Machine-learning estimates for known or invented materials (not first-principles results).

[ML-r2SCAN+rVV10 with HSE06 band edges] Bi2Ni2S5 in Cmc21, La on Ni's site (remark: further charges may be stable): (−/0) level relative to the valence band maximum = 1.31 eV
[ML-HSE06] Fe3Se4V in No. 215, Se_i (remark: further charges may be stable): (−/0) level relative to the valence band maximum = 1.32 eV
[ML-HSE06] Pr2(HPO3)3·H2O in No. 14, Ca_Pr (remark: further charges may be stable; 4f levels left out): (−/0) level relative to the valence band maximum = 0.78 eV
[ML-HSE06] As3Be2Ge3P4Si2 in No. 8, Li_Be (remark: further charges may be stable): (−/0) level relative to the valence band maximum = 0.04 eV